Machine-learning estimates for known or invented materials (not first-principles results)

| Compound | Symmetry | Case | Method | Remark | Result |
|---|---|---|---|---|---|
| Hf7Be7CoTc28Ag14Pt8 | P-4m2 | (115) surface | ML-r2SCAN | - | workfunction 4.59 eV |
| amorphous Al49Hf26Si25 oxynitride with 19% N | - | - | ML-r²SCAN+rVV10 | a learned potential made the glass | volumetric mass density 4.98 g/cm^3 |
| BaH₆Zr | #166 | - | ML-r2SCAN | - | hole eff. mass 0.54 mₑ |
| As₉Cr₂Mn₆Sb | #166 | (101̄7)-oriented surface | ML-RPBE | - | RPBE adsorption energy of CO -0.79 eV |
| Si(110) covered by RhSn₂, with Ba segregated at the interface | - | - | ML-r²SCAN with HSE06 band edges | this method failed a lab check | φ_Bn 0.62 eV |
| In₂₀.₆Zn₁₄.₆Ga₇.₇O₅₇.₁ glass | - | - | ML-r²SCAN+rVV10 | a learned potential made the glass | modulus of elasticity in tension 104 GPa |
| ScGa3 on CdZnTe2(001) | - | - | ML-r²SCAN with HSE06 band edges | this method failed a lab check | φ_Bn 0.45 eV |
| GeLaRhZr | #4 | - | ML-r2SCAN | - | plasma energy ħω_p 1.84 eV |
| Bi₄O₁₁V₂ | #5 | - | ML-r2SCAN | - | electron effective mass m* 3.3 mₑ |
| YSc₃Se₆ | P2₁/m | substitutional Mn impurity at the Y site | ML-r²SCAN with HSE06 band edges | further charges may be stable | (0/-) defect level above the top of the valence band 0.25 eV |
| La₃₈MnN₃₉ | #8 | neutral vacancy on the N sublattice (VN), at the N-rich extreme | ML-r2SCAN | - | formation energy 0.61 eV |
| CGSe | #122 | Gd on the Cu site (GdCu) | ML-HSE06 | further charges may be stable; 4f levels left out | (0/-) defect level above the top of the valence band 1.65 eV |